Surrogate-model predictions

At the ML-predicted r2SCAN+rVV10 level, P-6m2 ZrTe(10-11) on R-3m TlSbTe2(11-20) (remark: this method failed a lab check: work of separation) shows an interface separation energy of 1.58 J m-2.